Surrogate-model predictions for known or invented materials:

Formula; Space group; Functional; Effective hole mass [m_e]
Sr4Re2O9(BO3); Cm; ML-r²SCAN; 15
BaSr2IrO6(O2); P2/m; ML-r²SCAN; 4
Ga₂TaV₃(PO₄)₆; P1; ML-r2SCAN+U; 31
K2LaUTe4; P2/m; ML-r2SCAN+rVV10; 4
SrTi(PO₄)₂; P1; ML-r²SCAN; 6
RaMnH9; C2/c; ML-r²SCAN; 4
Na₂SMoO₆; P2₁/c; ML-r2SCAN+U; 5
NaSmTe₂; R-3m; ML-r²SCAN; 0.6
Rb6Ge3Te13Au8; Cc; ML-r2SCAN+rVV10; 1.1
CaCrYWO₆; P-1; ML-r2SCAN+U; 5
Ge₁₄H₈AgN₃O₃; P-1; ML-r2SCAN+rVV10; 1.0
Cs₂MgBr₂Cl₂; I4/mmm; ML-r2SCAN+rVV10; 3.1